Estimates, from a fitted model

For each compound: ML-estimated formation enthalpy [eV/atom]; ML-estimated thermal conductivity λ [W/(cm K)]; ML-estimated polycrystalline bulk modulus [gigapascals]; ML-estimated atomic volume Ω [Å³ per atom]; ML-estimated melting point [K]
Rb$_4$ZnO$_3$ = -1.44, 0.0126, 32.5, 22.6, 978
MnN$_2$ = 0.06, 0.155, 104, 10.95, 1170
TaCdBr7 (tantalum cadmium bromide) = -1.05, 0.0073, 13.9, 30.7, 664
I4/m Cr$_{20}$Mo$_4$Se = 0.01, 0.110, 173, 12.63, 1921
GdCu$_3$ = -0.17, 0.259, 83, 16.64, 1170
RbGaO2 = -2.14, 0.0424, 74, 16.41, 1670
LaCu = -0.15, 0.201, 47.5, 24.4, 972
CsYO$_2$ = -2.98, 0.0241, 85, 18.43, 2031
SnGeO$_4$ = -1.96, 0.369, 223, 10.64, 1726
H$_3$Tm = -0.63, 0.072, 91, 9.09, 1401
Zn2CdI6 = -0.73, 0.0079, 14.9, 38.1, 688
Sr$_4$PdS$_6$ = -1.83, 0.0135, 56, 24.2, 1546
K$_2$FeSeF$_3$ = -2.33, 0.0174, 35.1, 19.17, 943
SrCa$_2$DyP$_3$ = -1.42, 0.0170, 57, 25.0, 1819
GdCd$_{11}$ = -0.14, 0.282, 55, 22.0, 847
MnTeO$_4$ = -1.54, 0.062, 123, 12.21, 1370